monolayer GaTe on Os(0001) by ML-r2SCAN+rVV10 → ideal work of separation (unrelaxed) 1.24 J/m^2